Neural-network predictions (not calculations).

With ML-HSE06, we obtain for a Ba antisite on the O site in Ba5Ta2O10 in Cmc21 (remark: further charges may be stable) a (+/0) CTL above the VBM of 4.02 eV. Calculations on a La-for-Ba substitution in BaPdTeO6 in P312 with ML-r2SCAN with HSE06 band edges (remark: further charges may be stable) yield a (+/0) CTL above the VBM of 2.32 eV. Calculations on an In-for-Cd substitution in ordered CdSn0.5Si0.5As2 in I-4 with ML-r2SCAN+rVV10 with HSE06 band edges (remark: further charges may be stable) yield a (+/0) CTL above the VBM of 0.89 eV. Calculations on Sr on Ag's site in AgGaTeO in Cc with ML-r2SCAN+rVV10 with HSE06 band edges (remark: further charges may be stable) yield a (+/0) CTL above the VBM of 1.12 eV. Calculations on the Zn vacancy in Sr11ZnV24O72 in Pm with ML-DD-RSH-CAM (remark: further charges may be stable) yield a (+/0) CTL above the VBM of 2.22 eV. Calculations on Mo on As's site in AuAsO4 in C2/c with ML-r2SCAN with HSE06 band edges (remark: further charges may be stable) yield a (+/0) CTL above the VBM of 2.16 eV. Calculations on an Y-for-Ag substitution in ordered Mg0.5Hg0.5AgPO4 in Fdd2 with ML-HSE06 (remark: further charges may be stable) yield a (+/0) CTL above the VBM of 2.25 eV. Calculations on a Cl-for-O substitution in Ba4OBr6 in P63mc with ML-r2SCAN with HSE06 band edges (remark: further charges may be stable) yield a (+/0) CTL above the VBM of 4.63 eV. With ML-r2SCAN with HSE06 band edges, we obtain for Mn on Al's site in AgCd2AlO4 in I-42m (remark: further charges may be stable) a (+/0) CTL above the VBM of 1.11 eV. With ML-HSE06, we obtain for Rb on Al's site in RbAlTiO4 in Pna21 (remark: further charges may be stable) a (+/0) CTL above the VBM of 1.44 eV. With ML-HSE06, we obtain for F on O's site in BaRa5O6 in C2/m (remark: further charges may be stable) a (+/0) CTL above the VBM of 3.20 eV. Calculations on N on O's site in BaZnTe2O7 in Ama2 with ML-HSE06 (remark: further charges may be stable) yield a (+/0) CTL above the VBM of 1.58 eV. With ML-HSE06, we obtain for an In antisite on the Sr site in LiSrInTe3 in Cm (remark: further charges may be stable) a (+/0) CTL above the VBM of 0.81 eV. With ML-r2SCAN with HSE06 band edges, we obtain for a Si-for-Ga substitution in GaNb3N6 in R3 (remark: further charges may be stable) a (+/0) CTL above the VBM of 2.34 eV. With ML-HSE06, we obtain for a Ca antisite on the S site in ordered CaHg0.5Zn0.5S2 in I-42m (remark: further charges may be stable) a (+/0) CTL above the VBM of 2.07 eV. With ML-DD-RSH-CAM, we obtain for an interstitial H atom in Cu2MoS4 in P-42m (remark: further charges may be stable) a (+/0) CTL above the VBM of 0.96 eV. With ML-HSE06, we obtain for a F-for-S substitution in BeS in F-43m (remark: further charges may be stable) a (+/0) CTL above the VBM of 3.55 eV. With ML-HSE06, we obtain for Mn on Hg's site in HgGa4As4Se in R3m (remark: further charges may be stable) a (+/0) CTL above the VBM of 0.01 eV. Calculations on a Ni-for-Cd substitution in ordered Zn0.5Cd0.5Te in P3m1 with ML-r2SCAN+rVV10 with HSE06 band edges (remark: further charges may be stable) yield a (+/0) CTL above the VBM of 0.01 eV. Calculations on a W-for-Ti substitution in Zn2TiO4 in P4322 with ML-r2SCAN with HSE06 band edges (remark: further charges may be stable) yield a (+/0) CTL above the VBM of 3.52 eV. With ML-DD-RSH-CAM, we obtain for Sb on Ge's site in GeS2 in P42/nmc (remark: further charges may be stable) a (+/0) CTL above the VBM of 1.58 eV. With ML-DD-RSH-CAM, we obtain for the N vacancy in LuAl7N8 in Cm (remark: further charges may be stable) a (+/0) CTL above the VBM of 4.42 eV. Calculations on an As antisite on the Sn site in MgSnAs2 in I-42d with ML-r2SCAN with HSE06 band edges (remark: further charges may be stable) yield a (+/0) CTL above the VBM of 0.97 eV. With ML-r2SCAN with HSE06 band edges, we obtain for a Li-for-Cd substitution in ordered Cd0.5Zn0.5S in Pna21 (remark: further charges may be stable) a (+/0) CTL above the VBM of 0.20 eV.